Estimates, from a fitted model

# ML-estimated fundamental gap [electron volts]
K2TaAgSe4 | 2.26
Zn0.97Ga0.03O [P63mc, #186] | 3.30
Ca2FeAsO6 | 2.23
Ga2Ag2Ge3O10 | 3.25
PrEu2H7Zn | 1.51
LuMn3HBr6O19 | 2.78
RbScTe2 | 1.70
KNdGeS4 | 3.16
La2MgMnTeS4 | 1.76
SbRuS | 0.95
Ag3S3.2AsSe0.8 | 1.58
K2Si2Se5 | 2.90
Nb2Pd3S8 | 1.31
Cu0.75F2Hg0.25 | 3.27
As0.94P0.06 | 0.69
YPSe2O8 | 5.35
Pd2AlO5 | 1.40
Rb0.99Cs0.01SmGeSe4 | 2.22
TlHg3Sb2Cl3 | 1.70
Cd0.05Cu0.95I | 2.88
In1.07Sb0.93S0.3 | 0.42
FeBi2Se4Cl | 0.62
Na2PtSe2 | 1.33
Sr3Ca2FeTe4O18 | 2.68
CsGdCl1.2Br2.8 | 5.06
La2Ge2S7 | 2.71
K2Al3AgSe5.82S0.18 | 2.71
CuGa0.41In0.59Te2 | 1.12
EuSiAs2 | 1.01
Ba2MnZn2As2O0.5N1.5 | 0.60
Eu2Gd4NaNdS10 | 1.75
NaTe2 | 1.02